Surrogate-model predictions

At the estimated HSE06 hybrid DFT level, Lu on Mo's site next to a vacancy of Mo in 2H-MoS2 (P63/mmc) shows an E_bind (energy released on pairing) for Lu_Mo^{-} + V_Mo^{-} ⇌ (Lu_Mo-V_Mo)^{2-} of 0.6 eV.